compound  symmetry  system  method  RPBE-calculated adsorption energy E_ads for HCOO [eV]
BaSr3Zn4In16  Pm  (010) surface  ML-RPBE  -2.02